All values below are estimates from a machine-learned model of what the named method would give, not calculations or measurements. Some random noise has been added.

In the case of Yb on Si(110) with Zr at an interstitial site at the interface (remark: an idealized interface), the segregation energy (best interface site versus semiconductor bulk, negative values favour pile-up) from ML-estimated r2SCAN is about -1.9 eV.
The ML-estimated r2SCAN+rVV10 result for the work of separation after relaxation of a film of AgMg(110) on GaN(10-10) (wurtzite structure) with 8.1 atoms/nm² of S at the interface (remark: this method failed its lab check) is 0.98 J/m2.
Modelling the Cd-on-Si substitution next to the Ta_Ge substitutional defect in SiGe with ML-estimated HSE06, one finds that the defect binding energy (pair and separate parts all uncharged, positive means bound) is 0.7 eV.
Applied to GaN (P63mc) containing interstitial Zr and Ta occupying one Ga site as nearest neighbours, ML-estimated HSE06 gives the association energy (energy released on pairing, with all species neutral) as about -0.30 eV.
With ML-estimated r2SCAN, the segregation energy (best interface site versus semiconductor bulk, negative values favour pile-up) for the Al_Si substitutional defect at the interface that Si(001) forms with BaSi (remark: an idealized interface) is -1.3 eV.
For vanadium at an interstitial site located at the SiGe(110)/Pd boundary (remark: an idealized interface), we find the ML-estimated r2SCAN dopant segregation energy (positive if the dopant prefers the semiconductor interior to every interface site) to be -2.8 eV.
With the ML-estimated HSE06 functional, the association energy (energy released on pairing, with all species neutral) for one Li atom in an interstitial position in the first coordination shell of an empty In lattice site in bixbyite In2O3 works out to about 3.9 eV.
For a system consisting of Au(111) on Mo-ended rhombohedral MoB2-type MoB2(0001) with Al at 3/4 monolayer coverage between them (remark: not checked against measurements), the ML-estimated r2SCAN relaxed separation work (lower of the values for leaving the impurity on the film or on the substrate) is 3.0 J/m².
For Pd at an interstitial site located at the Si(001)/EuSi2 boundary (remark: an idealized interface), we find the ML-estimated r2SCAN dopant segregation energy (positive if the dopant prefers the semiconductor interior to every interface site) to be -3.0 eV.
ML-estimated r2SCAN | As at a site normally held by Si at the SiGe(110) face beneath a layer of Hf5Si3 (remark: an idealized interface) | solute segregation energy (energy with the dopant at its preferred interface site less that with it in the semiconductor) | -1.1 eV
For a pair of adjacent defects in Ge (Fd-3m) comprising a single Nb interstitial and a single N interstitial (remark: all defects neutral), we find the ML-estimated HSE06 pairwise binding energy to be about 2.3 eV.
